cubic Ta7MnC8 (331) surface (Fm-3m, no. 225) / ML-DFT (r2SCAN) / specific surface energy 2.49 J/m²
hexagonal Co3Cu2BeGe3 (10-12) surface (P63/mmc, no. 194) / ML-RPBE / adsorption energy of atomic sulfur at the GGA-RPBE level -1.35 eV
amorphous Sb oxynitride with 23% N / an ML model of a learned potential / mass per unit volume 5.05 g cm⁻³
YScO3/PbZr0.25Ti0.75O3 heterostructure on KTaO3(001) / an ML model of a dielectric-dependent hybrid with spin–orbit coupling (remark: this method failed a lab check) / conduction band offset Ec(second layer) − Ec(first layer) -3.12 eV
α-Al(111)/orthorhombic perovskite CaMnO3(100) stack / ML-r2SCAN+rVV10 with HSE06 band edges (remark: this method failed a lab check) / ΦBn -0.16 eV
cubic AlP(110) grown on PbFCl-type LaSF(001) / ML-r2SCAN+rVV10 with HSE06 band edges / valence band offset Ev(film) − Ev(substrate) 1.33 eV
NaHf4N5 (I4/m), (213) surface / ML-DFT (r2SCAN) / workfunction 1.90 eV
orthorhombic Sr7PbNb16O48 (Fmm2, no. 42) / ML-r2SCANh / formation energy -3.06 eV per atom
2L-MnCl2 / ML-r2SCAN+rVV10 (remark: this method failed a lab check) / interlayer separation energy 0.188 J/m²
Hg0.375Cd0.625Se0.625Te0.375/Cd0.125Mg0.875Te heterostructure on CdTe(110) / ML-HSE06 with spin–orbit coupling (remark: this method failed a lab check) / conduction band offset Ec(second layer) − Ec(first layer) 1.72 eV
amorphous La21.8Al15.2Y4.1O52.9N5.9 / an ML model of a learned potential / mass per unit volume 5.08 g cm⁻³
tetragonal CsKNpO4 (I4mm, no. 107) / ML-r2SCANh / estimated Eg 2.82 eV
rhombohedral HgSn2As2 (01-12) surface (R-3m, no. 166) / ML-r2SCAN+rVV10 / workfunction 4.43 eV
monoclinic K3GeO4·7H2O (P21, no. 4) / ML-hybrid DFT (HSE06) / estimated Eg 5.62 eV
In0.1875Ga0.8125N/In0.25Ga0.75N heterostructure on AlN(0001) / ML-HSE06 with spin–orbit coupling (remark: this method failed a lab check) / valence band offset Ev(first layer) − Ev(second layer) -0.07 eV
monoclinic PdPtGaAl (001) surface (P21, no. 4) / ML-DFT (r2SCAN) / specific surface energy 1.41 J/m²